crystal	space group	case	functional	remark	result
tetragonal Fe$_{2}$B(101)/rhombohedral CaCN$_{2}$(01$\bar{1}$2) contact	-	-	ML-r2SCAN+rVV10 with HSE06 band edges	this method failed a lab check	electron barrier 2.3 eV
Fe$_{3}$O$_{5}$	P2$_{1}$	-	ML-r²SCAN	-	formation energy -1.6 eV per atom
CuPd(110) on CeO2(110) (fluorite structure)	-	-	ML-r2SCAN+rVV10	this method failed a lab check	work of separation 1.4 J/m²
ZnGeAsP	I2$_{1}$2$_{1}$2$_{1}$	-	ML-r2SCANh	-	static dielectric constant 12
ordered Mg$_{0.5}$Cd$_{0.5}$S	R3m	-	ML-r2SCAN+rVV10	-	bulk modulus 61 GPa
Na$_{3}$ScPu$_{2}$S$_{6}$	C2/c	(001) slab	ML-r²SCAN	-	surface energy 0.6 J/m²
cubic MgAg(100) on a rhombohedral GeSb$_{2}$Te$_{4}$(0001) substrate, fit 2	-	-	ML-r2SCAN+rVV10	this method failed a lab check	work of separation 0.9 J/m²
Mg in W at 700 K	-	-	ML-r²SCAN	-	free energy of segregation to grain boundaries -0.7 eV
LiSiAsSe	Pca2$_{1}$	-	ML-r²SCAN	-	bulk modulus 42 GPa
Al$_{4}$Cd$_{2}$Ir$_{6}$Se$_{11}$S$_{6}$	Fdd2	(113) slab, from the bulk band edges	ML-HSE	-	ionization potential 5.7 eV
a-Al$_{0.35}$B$_{0.32}$Si$_{0.23}$Zr$_{0.1}$O$_{x}$	-	-	ML-r2SCAN+rVV10	a learned potential made the glass	density 2.7 g/cm³
BaIn$_{2}$	P6/mmm	(11$\bar{2}$2) slab	ML-r²SCAN	-	surface energy 0.6 J/m²
hexagonal TaSi$_{2}$(10$\bar{1}$0) on an orthorhombic Sr$_{3}$P$_{4}$(110) substrate	-	-	ML-r2SCAN+rVV10	this method failed a lab check	work of separation 1.8 J/m²
Mg$_{8}$Co$_{6}$Pd$_{3}$Au$_{2}$	C2/m	-	ML-r²SCAN	-	formation energy -0.3 eV per atom
Cs2KAlP2	Ibam	-	ML-r2SCAN+rVV10	-	formation energy -0.7 eV per atom
I41/amd Mo2N(001) on P-3m1 CaZn2P2(0001), fit 3	-	-	ML-r2SCAN+rVV10 with HSE06 band edges	this method failed a lab check	electron barrier 0.6 eV
tin diselenide	P$\bar{3}$m1	Al substituting for Sn (AlSn)	ML-r2SCAN+rVV10 with HSE06 band edges	further charges may be stable	transition level above valence band (0/-1) 0.4 eV
3C-SiC/Sn$_{0.7}$In$_{0.3}$O$_{1.85}$ interface	-	-	ML-r2SCAN with hybrid band edges	a learned potential made the glass; this method failed a lab check	electron barrier -1.4 eV
In$_{2}$WO$_{6}$	P4$_{2}$/mnm	-	ML-r2SCAN, quasi-harmonic to first order	-	mean linear thermal expansion at 300 K by r2SCAN 4 10⁻⁶/K
ScWN$_{2}$	Pmmn	neutral N monovacancy (VN), N-rich conditions	ML-r²SCAN	-	formation energy 2.0 eV
ScSi$_{4}$Se$_{7}$	Pna2$_{1}$	-	ML-r²SCAN	-	bulk modulus 19 GPa
MgAg$_{3}$In$_{2}$	Cmmm	-	ML-r²SCAN	-	predicted band gap 0.0 eV
bcc W(110)/chalcopyrite ZnSnSb$_{2}$(100) contact	-	-	ML-r2SCAN+rVV10 with HSE06 band edges	this method failed a lab check	electron barrier 0.4 eV
Ta3N5	Cmcm	O on N's site	ML-HSE	further charges may be stable	transition level above valence band (+1/0) 2.3 eV